Note: every value here is a machine-learned estimate of the named method's result; none was calculated or measured. Some random noise has been added.

The interface segregation energy (lowest-energy interface site minus semiconductor bulk site) that ML-r2SCAN assigns to a substitutional Se atom located at the Ge(001)/CaSi boundary (remark: an idealized interface) is -4.7 eV.
Result for Ge containing one Mn atom in an interstitial position attached to a monovacancy with one Mg substituted in its first shell, ML-HSE06 level, incremental binding energy (separate cluster and interstitial minus the combined complex, all neutral): 2.7 eV.
When the centre in monolayer MoTe2 resulting from the capture of an added Sc atom on top of the layer by the Mo vacancy (remark: all defects neutral) is treated with ML-HSE06, the defect-defect binding energy is 4.2 eV.
The predicted total association energy (energy released when the vacancy and all dopants come together, all species neutral) for a vacancy with three B and one Sn on neighbouring lattice sites in Ge, using ML-HSE06, is 0.9 eV.
If ML-HSE06 is used for an adsorbed Cr atom and B on the W sublattice in adjacent positions in the monolayer WSe2 lattice, the resulting binding energy (drop in energy from two distant neutral defects to one neutral pair) is 4.1 eV.
Modelling one Na atom in an interstitial position with Ni at a site normally held by Be as its nearest neighbour in BeO (P63mc) with ML-HSE06, one finds that the defect-pair binding energy (all species neutral, positive for attraction) is 2.1 eV.
The ML-r2SCAN functional places the relaxed separation work for a layer of Au(001) on a substrate of C-ended tungsten carbide-type WC(0001) with O at a coverage of 0.82 ML sandwiched between them (remark: not checked against measurements) at about 0.1 J/m².
Note on the As-on-O substitution and an interstitial Al atom on neighbouring sites in HfO2 (Pca21): pair dissociation energy (energy needed to split the neutral pair into isolated neutral defects) with ML-HSE06 is 3.5 eV.
The table lists the ML-r2SCAN interface segregation energy (lowest-energy interface site minus semiconductor bulk site) for the S interstitial at the interface of Si(110) with an overlayer of Ga (remark: an idealized interface) as about -3.87 eV.
ML-HSE06 puts the association energy (energy released on pairing, with all species neutral) for SiGe, ordered as zinc blende (the real alloy is random) containing one Sr atom in place of a host Ge atom and substitutional Zr on the Si site as nearest neighbours at 2.3 eV.
Note on a complex of one vacancy and one Mg and two P on adjoining lattice sites in Ge (Fd-3m): total binding energy (energy released on assembling the neutral cluster from isolated neutral defects) with ML-HSE06 is 5.2 eV.
ML-r2SCAN puts the segregation energy (negative when the best interface site is more stable than a site inside the semiconductor) for the YGe/Si(110) heterointerface hosting an extra Ta atom between lattice sites (remark: an idealized interface) at about -2.8 eV.
ML-HSE06 association energy (energy released on pairing, with all species neutral) for the Pt_i defect immediately neighbouring O substituting for Si in SiGe, ordered as zinc blende (the real alloy is random): 2.0 eV.
For Pt on the B sublattice with Sr at a site normally held by B as its nearest neighbour in BAs (F-43m), the binding energy (cost of moving the two defects far apart, all species neutral) at the ML-HSE06 level of theory is 1.0 eV.
For the cluster binding energy (isolated neutral vacancy and dopants minus the neutral cluster) of a vacancy with one Zn and three B on neighbouring lattice sites in germanium, ML-HSE06 yields 1.0 eV.
Checked the ML-HSE06 trap binding energy (last interstitial only, all species neutral, positive if trapped) for the Ru interstitial trapped by a cluster of two Ga substituted next to a vacancy in germanium and got 3.3 eV.
With exchange and correlation described by ML-HSE06, the pairwise binding energy for one B atom in place of a host Ge atom in the first coordination shell of the Na-on-Ge substitution in SiGe, ordered as zinc blende (the real alloy is random) (remark: all defects neutral) is 0.6 eV.
With the ML-HSE06 functional, the full dissociation energy (cost of separating the cluster into a vacancy and individual dopants, all neutral) for the vacancy-centred BiZnV cluster in germanium works out to 2.8 eV.
